A fitted model's guesses (not simulated directly)

Within ML-DFT-r2SCAN, LiGeAsTe (space group Pca2₁) is found to have an elastic shear modulus of 14.8 GPa.
Within ML-DFT-r2SCAN, AgIn₃Sb₂Te₂ (space group P-4m2) is found to have an elastic shear modulus of 17.5 GPa.